Surrogate-model predictions

## 4H-SiC, Se on Si's site next to Sn on Si's site
ML-predicted HSE06 results
binding energy (positive if they attract) (Se_Si(+2) + Sn_Si(0) → Se_Si–Sn_Si(+2)): 0.01 eV

## HfZrO4 (Pc), one Mn atom in an interstitial position as a nearest neighbour of the F interstitial, an ordered alloy
ML-predicted HSE06 results
binding energy associated with F_i(-1) + Mn_i(0) → F_i–Mn_i(-1): 0.26 eV

## theta-Al2O3, Cd occupying one Al site adjacent to As occupying one O site
surrogate HSE06 results
energy gain upon As_O(+1) + Cd_Al(-1) → As_O–Cd_Al(0): 1 eV

## wurtzite AlN, beryllium substituting for aluminum next to an extra, interstitial cobalt atom
ML-HSE06 results
binding energy associated with Be_Al(0) + Co_i(+2) → Be_Al–Co_i(+2): 1.88 eV

## monoclinic HfO2, complex of substitutional Al on the Hf sublattice and a Li_Hf substitution
ML-predicted HSE06 results
energy released by the reaction Al_Hf(-1) + Li_Hf(-3) → Al_Hf–Li_Hf(-4): -0.17 eV